## MgSi<sub>3</sub>S<sub>2</sub> (space group R-3m)
ML-HSE06 results
estimated E<sub>gap</sub>: 1.40 eV

## a-Zr<sub>0.7</sub>La<sub>0.3</sub>O<sub>1.85</sub> in contact with gallium nitride
ML-r²SCAN with hybrid band edges results
remark: a learned potential made the glass; this method failed a lab check
conduction band offset (insulator minus the semiconductor): 1.54 eV

## Ti5Ge3 on Si(001), with segregated Sb
ML-r2SCAN results
areal energy density of the interface: 0.83 J/m^2

## MgBe<sub>2</sub>O<sub>3</sub> (space group Imm2), Mg diffusing interstitially, ion charge: 3, path: the easiest
ML-r²SCAN on a learned potential's paths results
migration barrier E<sub>m</sub>: 0.76 eV

## ErHP<sub>4</sub>O<sub>12</sub> (space group P2<sub>1</sub>/c), Er diffusing interstitially, ion charge: 2, path: the easiest
ML-HSE06 on a learned potential's paths results
migration barrier E<sub>m</sub>: 2.17 eV

## Ca3Ga2Cl8 (space group C2/m)
ML-r²SCAN and r²SCAN+rVV10 results
static k value: 8.7

## Ni(111) on LaInO3(001) (orthorhombic perovskite structure)
ML-r²SCAN+rVV10 with HSE06 band edges results
Schottky barrier height for electrons: 1.58 eV

## Co<sub>5</sub>Cu (space group C2/m)
ML-r2SCAN results
estimated E<sub>gap</sub>: 0.00 eV